Surrogate-model predictions

We ran surrogate HSE06 on the Pd_Si-N_i pair in silicon (remark: shallow levels aren't counted) and found that its 0/-1 level relative to the VBM is 0.75 eV.
We ran ML-HSE06 on the Lu_Hf-Nb_Hf pair in polar orthorhombic HfO2 and found that its complex binding energy, Lu_Hf(0) + Nb_Hf(+1) → Lu_Hf–Nb_Hf(+1) is 0.13 eV.
When B on Ga's site next to interstitial Mn in zinc-blende GaAs is calculated with ML-estimated HSE06 (remark: shallow levels aren't counted), the +1/0 level, VBM-referenced is 0.86 eV.
When a complex of an interstitial Co atom and a single Be atom replacing Al at nearest-neighbour separation in alpha-Al2O3 is calculated with estimated HSE06, the binding energy associated with Be_Al(-1) + Co_i(0) → Be_Al–Co_i(-1) is 0.55 eV.
We ran ML-predicted HSE06 on the As_O-Ge_Mg complex in rock-salt MgO and found that its binding energy (positive if they attract) (Fermi level at mid-gap) is 2.48 eV.
We ran ML-estimated HSE06 on the Zr monovacancy with Ga on the Si sublattice as its nearest neighbour in ZrSiO4 in I41/amd (remark: shallow levels aren't counted) and found that its -3/-4 level relative to the VBM is 2.48 eV.
When the nearest-neighbour pair of a single P atom replacing C and an interstitial Mn atom in 4H-SiC in P63mc is calculated with estimated HSE06, the charge-neutral pair binding energy is 0.65 eV.
We ran estimated HSE06 on the Li_B-Na_B pair in h-BN (remark: shallow levels aren't counted) and found that its +2/+1 transition level relative to the CBM (downward) is 5.5 eV.